Estimated by a model fitted to DFT

## cubic BaZrO₃(110)/rhombohedral B₆P(101̄1) junction
estimated r2SCAN+rVV10 results
work of separation (WoS): 2.49 J/m²

## cubic V₃Si(100)/trigonal ZrTe₂(0001) junction
estimated r2SCAN+rVV10 results
work of separation (WoS): 1.66 J/m²